crystal	theory	interfacial energy γ [J/m^2]
GaP(100) covered by Sc$_{3}$RuC$_{4}$	ML-r2SCAN	-0.34